Machine-learning estimates for materials that may not exist (not first-principles results):

When a neutral As vacancy in Ba2Mo3As3 [P-6m2] (As-rich) is calculated with ML-r²SCAN, the defect formation energy without geometry optimisation is 3.7 eV.
When the neutral manganese vacancy (VMn) in MnPd6Sn [P4/mmm] (manganese-rich environment) is calculated with ML-r²SCAN, the defect formation energy without geometry optimisation is 2.6 eV.